Surrogate-model predictions

Q: What does ML-estimated DFT-HSE06 give for Fe(i)–Sc(Hf) in monoclinic HfO2?
A: The pair binding energy for Fermi energy at mid-gap (positive = bound) is 0.49 eV.